## CeTlZn4CdTe7 [R-3m]
ML-r2SCAN+rVV10 results
F_vib(1000 K): -543 meV atom⁻¹

## ordered Hg0.5Mg0.5O [I-42d]
ML-r2SCAN+rVV10 results
F_vib(1000 K): -296 meV atom⁻¹

## Co5CrO8 [C2/m]
ML-r2SCAN+U results
F_vib(1000 K): -172 meV atom⁻¹

## Ba4SF6 [P42/nmc]
ML-DFT (r2SCAN) results
F_vib(1000 K): -391 meV atom⁻¹

## Nd2Mn2O7 [Fd-3m]
ML-DFT (r2SCAN) results
F_vib(1000 K): -210 meV atom⁻¹

## AuGaF6 [R-3]
ML-r2SCAN+U results
F_vib(1000 K): -282 meV atom⁻¹

## PbVO3Br [Ibca]
ML-r2SCAN+rVV10 results
F_vib(1000 K): -319 meV atom⁻¹

## SrTaF7 [P21/m]
ML-DFT (r2SCAN) results
F_vib(1000 K): -284 meV atom⁻¹

## Pb2Zr7O16 [R-3]
ML-DFT (r2SCAN) results
F_vib(1000 K): -235 meV atom⁻¹

## CaYPS [R3m]
ML-r2SCAN+rVV10 results
F_vib(1000 K): -335 meV atom⁻¹

## ordered BaSe1.5Te0.5 [P1]
ML-r2SCAN+rVV10 results
F_vib(1000 K): -534 meV atom⁻¹

## In2GaAs3 [I-4m2]
ML-r2SCAN+rVV10 results
F_vib(1000 K): -426 meV atom⁻¹

## Sc2(BH4)(NH2) [R-3]
ML-DFT (r2SCAN) results
F_vib(1000 K): 11 meV atom⁻¹

## YAlAs2 [R3m]
ML-r2SCAN+rVV10 results
F_vib(1000 K): -374 meV atom⁻¹

## BaAuSeF [Cmme]
ML-DFT (r2SCAN) results
F_vib(1000 K): -488 meV atom⁻¹

## Cs2NiCo(CN)6 [Fm-3m]
ML-DFT (r2SCAN) results
F_vib(1000 K): -229 meV atom⁻¹